Machine-learning estimates, not calculations

## cubic ceria, Hf_Ce-Mn_i associate
ML-estimated DFT-HSE06 results
pairing energy for Hf_Ce^0 + Mn_i^+3 → (Hf_Ce-Mn_i)^+3 (positive means attraction): 0.8 eV

## alpha-quartz SiO2 (space group P3221), interstitial Fe next to interstitial Fe
ML-DFT-HSE06 results
pairing energy for Fe_i^0 + Fe_i^0 → (Fe_i-Fe_i)^0 (positive means attraction): 0.51 eV

## gallium phosphide, Mg_Ga-Zr_Ga associate
estimated DFT-HSE06 results
pairing energy for Mg_Ga^-1 + Zr_Ga^0 → (Mg_Ga-Zr_Ga)^-1 (positive means attraction): 0.1 eV

## polar orthorhombic hafnium oxide (space group Pca2_1), H_i-Na_i associate
ML-DFT-HSE06 results
remark: shallow levels aren't counted
ε(0/+2) − Ev: 3.8 eV

## 2H-molybdenum disulfide (space group P6_3/mmc), Be_Mo-C_i associate
ML-estimated DFT-HSE06 results
pairing energy for neutral pair from neutral constituents (positive means attraction): 3.91 eV

## anatase titanium dioxide, Si_Ti-Zn_Ti associate
surrogate DFT-HSE06 results
pairing energy for Si_Ti^0 + Zn_Ti^0 → (Si_Ti-Zn_Ti)^0 (positive means attraction): 0.51 eV

## zinc-blende GaAs (space group F-43m), Ga on As's site next to W on Ga's site
surrogate DFT-HSE06 results
remark: shallow levels aren't counted
ε(0/+1) − Ev: 0.82 eV

## monoclinic zirconia, As_Zr-H_i associate
estimated DFT-HSE06 results
pairing energy for As_Zr^-3 + H_i^-1 → (As_Zr-H_i)^-4 (positive means attraction): 0.17 eV

## θ-alumina (space group C2/m), Mg_Al-Re_Al associate
ML-estimated DFT-HSE06 results
pairing energy for neutral pair from neutral constituents (positive means attraction): 4.08 eV

## InGaZnO4 (space group P2/m), Hf on Zn's site next to O on Zn's site, an ordered alloy
surrogate DFT-HSE06 results
remark: shallow levels aren't counted
ε(+1/+2) − Ev: 2.14 eV

## aluminum nitride, P_N-O_i associate
estimated DFT-HSE06 results
pairing energy for P_N^0 + O_i^-2 → (P_N-O_i)^-2 (positive means attraction): 0.26 eV

## rhombohedral perovskite lanthanum aluminate, Mo_La-N_O associate
ML-DFT-HSE06 results
pairing energy for Mo_La^0 + N_O^-1 → (Mo_La-N_O)^-1 (positive means attraction): 0.49 eV

## yttrium oxyfluoride (space group R-3m), migration of the Ta interstitial, rhombohedral, triply positive
surrogate DFT-r2SCAN results
migration barrier: 2.12 eV

## indium phosphide, Mo_In-Sn_In associate
ML-estimated DFT-HSE06 results
remark: shallow levels aren't counted
ε(0/+1) − Ev: 1.08 eV

## HZO (space group Pc), In_Zr-La_Zr associate, an ordered alloy
surrogate DFT-HSE06 results
remark: shallow levels aren't counted
ε(−2/0) − Ev: 1.21 eV

## zinc-blende GaSb (space group F-43m), Ca on Ga's site next to interstitial Fe
ML-DFT-HSE06 results
pairing energy for neutral pair from neutral constituents (positive means attraction): 0.68 eV